crystal; symmetry; system; theory; remark; result
Ca2SeS; R-3m; (0001) surface; ML-r²SCAN; -; surface formation energy 1.05 J m-2
lithium tellurite (Li2TeO3); P2_1/c, No. 14; -; ML-r²SCAN; -; static dielectric constant ε0 8.8
Cd9Ag8Hg3S16; Pbcn, No. 60; -; ML-HSE; -; estimated energy band gap 1.52 eV
CsTiSe2S; P-1, No. 2; -; ML-r2SCAN+rVV10, without spin-orbit coupling, over all directions; -; electron effective mass 2.21 m_e
Fr4K6Au5F25; P1, No. 1; -; ML-r²SCAN; -; electron effective mass 11.1 m_e
vanadium digermanide contact on aluminum antimonide (110); -; -; ML-r2SCAN with HSE06 band edges; this method failed a lab check; n-type SBH 0.94 eV
a-TiBON (32.3 at.% Ti, 5.3 at.% B, 42.5 at.% O and 20 at.% N); -; -; ML-r2SCAN with HSE06's shift; "a learned potential made the glass; this method failed a lab check"; estimated Tauc optical gap 3.14 eV
CoGa3 contact on silicon(110); -; -; ML-r2SCAN with HSE06 band edges; this method failed a lab check; n-type SBH 0.55 eV
InGa2TiO6; C2/c, No. 15; -; ML-r2SCAN+U; without LO-TO splitting; ω_max(Γ) 739 1/cm
Tm4Pd7Ge6; Im-3m, No. 229; -; ML-r²SCAN; -; electrical resistivity at 300 K 45.7 micro-ohm cm
Zr3TaSc2B2ON3; Amm2; -; ML-r²SCAN; -; elastic shear modulus 161 GPa
amorphous SiO2/HfO2 stack with an oxide layer whose cations are 75% scandium and 25% lutetium; -; -; ML-r²SCAN; "a learned potential made the glass; this method failed a lab check; the HfO2 is largely crystalline"; Vth change -0.145 V
Ti4IrPd3; P4/mmm, No. 123; -; ML-r²SCAN; -; heat of formation -0.64 eV/atom
Ba3PaF10; Cmcm, No. 63; -; ML-r²SCAN; -; static dielectric constant ε0 10.8
Hf4Ge5In2; P2/m; -; ML-r²SCAN; -; bare plasma frequency ωpl 3.21 eV
HgCd2Te3; I-4m2; -; ML-r2SCAN+rVV10; -; incompressibility 42.4 GPa
amorphous SiO2/HfO2 stack with an oxide layer whose cations are 50% boron and 50% radium; -; -; ML-r²SCAN; "a learned potential made the glass; this method failed a lab check; the HfO2 is largely crystalline"; Vth change -0.931 V
Al(111) on Ca-ended CaTiO3(010) (orthorhombic perovskite structure); -; -; ML-r2SCAN+rVV10 with HSE06 band edges; -; n-type SBH 0.21 eV
KP5; Pna2_1, No. 33; -; ML-r²SCAN; without LO-TO splitting; ω_max(Γ) 492 1/cm
boron arsenide (110)/rubidium calcium fluoride (110) heterointerface; -; -; ML-r2SCAN+rVV10 with HSE06 band edges; -; band offset VBM(BAs) − VBM(RbCaF3) 5.81 eV
silver bismuth selenide (AgBiSe2); R-3m, No. 166; Sb substitutional on Se (SbSe), at the chemical potential limit most favorable to the defect; ML-r2SCAN with HSE06 band edges; further charges may be stable; formation energy for EF in the middle of the band gap 1.04 eV
(10-14) KScTe2 surface; R-3m, No. 166; -; ML-r2SCAN+rVV10; -; ionisation energy 4.62 eV
Nb3NiAu3; Pnma, No. 62; -; ML-r²SCAN; -; incompressibility 181 GPa
iridium monosilicide contact on gallium nitride (0001); -; -; ML-r²SCAN; -; interfacial energy 1.48 J m-2